amorphous As₃₇Te₂₉Al₂₁Sb₁₃ | ML-r²SCAN with HSE06's shift (remark: a learned potential made the glass; this method failed a lab check) | predicted Tauc band gap 0.9 eV
amorphous Zr35Hf29Nb22Sr14 oxide | ML-r²SCAN with HSE06's shift (remark: a learned potential made the glass; this method failed a lab check) | predicted Tauc band gap 4.6 eV
amorphous Bi79Si17La4 oxide | ML-r²SCAN with HSE06's shift (remark: a learned potential made the glass; this method failed a lab check) | predicted Tauc band gap 3.3 eV
amorphous Al70Te30 oxide | ML-r²SCAN with HSE06's shift (remark: a learned potential made the glass; this method failed a lab check) | predicted Tauc band gap 4.1 eV
amorphous HfO₂-Ta₂O₅-Sc₂O₃ (molar ratio 74.2:20.1:5.7) | ML-r²SCAN with HSE06's shift (remark: a learned potential made the glass; this method failed a lab check) | predicted Tauc band gap 4.9 eV
amorphous TiO₂-SiO₂ (molar ratio 63:37) | ML-r²SCAN with HSE06's shift (remark: a learned potential made the glass; this method failed a lab check) | predicted Tauc band gap 4.3 eV
amorphous S₆₅In₁₈Se₁₁Sb₆ | ML-r²SCAN with HSE06's shift (remark: a learned potential made the glass; this method failed a lab check) | predicted Tauc band gap 1.7 eV
amorphous HfO₂-Nb₂O₅-WO₃ (molar ratio 76.6:19.8:3.6) | ML-r²SCAN with HSE06's shift (remark: a learned potential made the glass; this method failed a lab check) | predicted Tauc band gap 4.3 eV
amorphous Ti64P30Sc6 oxide | ML-r²SCAN with HSE06's shift (remark: a learned potential made the glass; this method failed a lab check) | predicted Tauc band gap 4.2 eV
amorphous Nb₂O₅-TiO₂-Sc₂O₃-ZrO₂ (molar ratio 33.3:49.6:8.5:8.5) | ML-r²SCAN with HSE06's shift (remark: a learned potential made the glass; this method failed a lab check) | predicted Tauc band gap 4.2 eV
amorphous HfO₂-MgO-Y₂O₃ (molar ratio 88.7:8.2:3.1) | ML-r²SCAN with HSE06's shift (remark: a learned potential made the glass; this method failed a lab check) | predicted Tauc band gap 5.5 eV
amorphous SiO₂-B₂O₃-Li₂O (molar ratio 74.2:14.5:11.3) | ML-r²SCAN with HSE06's shift (remark: a learned potential made the glass; this method failed a lab check) | predicted Tauc band gap 7.5 eV
amorphous Nb₂O₅-Ta₂O₅-Al₂O₃ (molar ratio 62:30:8) | ML-r²SCAN with HSE06's shift (remark: a learned potential made the glass; this method failed a lab check) | predicted Tauc band gap 4.3 eV
amorphous Ti61Te22Bi17 oxide | ML-r²SCAN with HSE06's shift (remark: a learned potential made the glass; this method failed a lab check) | predicted Tauc band gap 3.7 eV
amorphous Si65P35 oxynitride with 30% N | ML-r²SCAN with HSE06's shift (remark: a learned potential made the glass; this method failed a lab check) | predicted Tauc band gap 5.7 eV
amorphous Te₅₁Ge₂₈In₂₁ | ML-r²SCAN with HSE06's shift (remark: a learned potential made the glass; this method failed a lab check) | predicted Tauc band gap 0.4 eV